{"formula": "rhombohedral Pd3O2", "sg": "R32", "xc": "ML-r2SCAN", "resistivity ρ at 300 K [μΩ-cm]": 30.5}
{"formula": "NiAl(110)/X2 oxyorthosilicate-structured Y2SiO5(001)", "xc": "ML-r2SCAN+rVV10", "remark": "this method failed a lab check", "separation work [J/m²]": 1.10}
{"formula": "hexagonal V2AlC(0001)/cubic BeSe(110) interface", "xc": "ML-r2SCAN+rVV10 with HSE06 band edges", "remark": "this method failed a lab check", "Schottky barrier height for electrons [eV]": 0.99}
{"formula": "rhombohedral Zn3Ga4Al", "sg": "R-3m", "xc": "ML-r2SCAN", "predicted energy gap [eV]": 0.00}
{"formula": "Nb0.9Zr0.1O2.45 on GaN", "xc": "ML-r2SCAN with hybrid band edges", "remark": "a learned potential made the glass; this method failed a lab check", "conduction band step from GaN to Nb0.9Zr0.1O2.45 [eV]": 0.80}
{"formula": "orthorhombic MgAl2Te4", "sg": "Amm2", "xc": "ML-r2SCAN+rVV10", "shear modulus of elasticity [GPa]": 14.8}
{"formula": "orthorhombic Zn2VN3", "sg": "Cmc2_1", "case": "hydrogen interstitial", "xc": "ML-DD-RSH-CAM", "remark": "further charges may be stable", "(+1/0) donor level above the valence band [eV]": 2.01}
{"formula": "trigonal PtGe2O6", "sg": "P31m", "xc": "ML-PBE0", "remark": "without LO-TO splitting", "ω_max(Γ) [1/cm]": 772}
{"formula": "trigonal ScGaTeO6", "sg": "P-31c", "case": "vacant tellurium site", "xc": "ML-r2SCAN with HSE06 band edges", "remark": "further charges may be stable", "(+1/0) donor level above the valence band [eV]": 2.04}
{"formula": "C18H18ClN3O4", "sg": "P1", "case": "B on C's site", "xc": "ML-HSE06", "remark": "further charges may be stable", "(+1/0) donor level above the valence band [eV]": 0.67}
{"formula": "orthorhombic MnAl2(001) surface", "sg": "Immm", "xc": "ML-r2SCAN", "work function [eV]": 4.00}
{"formula": "BeSb on top of HfO2", "xc": "ML-r2SCAN", "remark": "a learned potential made the glass; this method failed a lab check", "effective work function (EWF) [eV]": 3.66}